Surrogate-model predictions

## cubic RuAl (100)/orthorhombic SrZnO2 (001) stack
ML-r²SCAN+rVV10 results
remark: this method failed a lab check: work of separation
separation work: 2.3 J/m²

## Pm-3m ZrRh3(100) on P-4m2 CdZnTe2(001) [zincblende (100)]
ML-r²SCAN+rVV10 results
remark: this method failed a lab check: work of separation
separation work: 2.1 J/m²

## interface between Ni (001) and MoN (0001)
ML-r²SCAN+rVV10 results
remark: this method has passed no lab check, and failed one on pairs that react
ideal work of separation (W_sep): 3.9 J/m²

## rhombohedral KSmS2 (10-11)/rhombohedral NaLuS2 (10-14) stack
ML-r²SCAN+rVV10 results
separation work: 0.5 J/m²

## Co(0001) on GaN(11−20) (wurtzite structure)
ML-r²SCAN+rVV10 results
remark: this method failed its lab check
ideal work of separation (W_sep): 2.4 J/m²

## tetragonal NbP (001)/cubic Tl2PtCl6 (110) stack
ML-r²SCAN+rVV10 results
remark: this method failed a lab check: work of separation
separation work: 2.3 J/m²

## cubic Xe (100)/cubic BaSnO3 (100) stack
ML-r²SCAN+rVV10 results
separation work: 0.3 J/m²

## hexagonal Tm (0001)/hcp Er (10-11) stack
ML-r²SCAN+rVV10 results
separation work: 2.4 J/m²

## rhombohedral B13C2 (0001)/cubic SiGe (110) stack
ML-r²SCAN+rVV10 results
remark: this method failed a lab check: work of separation
separation work: 2.9 J/m²

## tetragonal ThOS (001)/cubic NaCl (100) stack
ML-r²SCAN+rVV10 results
separation work: 0.6 J/m²

## interface between Cr (110) and MoSi2 (001)
ML-r²SCAN+rVV10 results
remark: this method has passed no lab check, and failed one on pairs that react
ideal work of separation (W_sep): 4 J/m²

## monoclinic Nb2Se (001)/trigonal PtS2 (0001) stack
ML-r²SCAN+rVV10 results
remark: this method failed a lab check: work of separation
separation work: 0.7 J/m²